Q: What does ML-r2SCAN give for Ni1 Pt2 Sc8 in No. 71?
A: The interband part of Im ε(ω) at a photon energy of 5 eV is 8.1.

Task: estimate the ML-r2SCAN result for ThAu10In in Pmmm.
Answer: interband part of Im ε(ω) at a photon energy of 5 eV 6.0

Q: What does ML-r2SCAN give for ZrIn4Ni5PdRu in R3?
A: The interband part of Im ε(ω) at a photon energy of 5 eV is 9.

Task: estimate the ML-r2SCAN result for Hf1 Sc5 in No. 12.
Answer: interband part of Im ε(ω) at a photon energy of 5 eV 5.0

Q: What does ML-r2SCAN give for W5Al in Cmmm?
A: The interband part of Im ε(ω) at a photon energy of 5 eV is 17.

Task: estimate the ML-r2SCAN result for Ga1 Pd2 Pt1 Rh2 Zr8 in No. 26.
Answer: interband part of Im ε(ω) at a photon energy of 5 eV 11

Q: What does ML-r2SCAN give for Au3 Bi2 In4 in No. 62?
A: The interband part of Im ε(ω) at a photon energy of 5 eV is 3.9.

Q: What does ML-r2SCAN give for P8 Pb3 Rh2 Sr16 in No. 164?
A: The interband part of Im ε(ω) at a photon energy of 5 eV is 5.8.